About these data: all values are estimated by a machine-learned model of the named method and are neither calculated nor measured. Some random noise has been added.

The surrogate HSE06 data give the pair stabilization energy (energy saved by combining two neutral defects into a neutral complex) for the first-neighbour pair formed by a single Re atom replacing Ga and the Cu_i defect in GaAs as 0.6 eV.
If surrogate r2SCAN+rVV10 is used for Sb(0001) bonded to wurtzite-type AlN(11-20) with 3.7e14 atoms/cm² of H in between (remark: this method failed its lab check), the resulting separation energy per unit area (after relaxation, impurity kept on the side that minimizes the energy) is 0.5 J/m².
The value we adopt for the surrogate HSE06 incremental binding energy (separate cluster and interstitial minus the combined complex, all neutral) of Ge (Fd-3m) containing the Co interstitial attached to a vacancy whose nearest neighbours include two Zn is about 1.9 eV.
In the surrogate r2SCAN+rVV10 description of Tl(0001) bonded to O-ended PtCoO2(0001) (delafossite structure) with 7.9e14 F atoms per square centimetre in between (remark: this method has passed no lab check, and failed one on pairs that react), the work of separation (relaxed separated slabs minus the joined interface, per unit area, with the impurity on its preferred side) is 2.2 J/m2.
Here the bulk-to-interface transfer energy (dopant energy at the best interface site minus that in the semiconductor) for an interstitial Na atom where RhSi (FeSi type) meets Ge(110) (remark: an idealized interface) is given by surrogate r2SCAN as -1.0 eV.
Surrogate r2SCAN predicts the solute segregation energy (energy with the dopant at its preferred interface site less that with it in the semiconductor) for the Ru_i defect where Ru meets Ge(111) (remark: an idealized interface) to be -2.2 eV.
Surrogate r2SCAN predicts the work of adhesion (energy per area to part the interface into relaxed surfaces, leaving the impurity where the energy is lower) for an interface holding F at a dose of 5.6e14 cm^-2 between Au(111) and Co2Si-type Ni2Si(210) (remark: not checked against measurements) to be about 0.58 J/m2.
In the surrogate r2SCAN description of Sn on the Si sublattice at the junction of SrGe and Si(110) (remark: an idealized interface), the dopant segregation energy (positive if the dopant prefers the semiconductor interior to every interface site) is -0.45 eV.
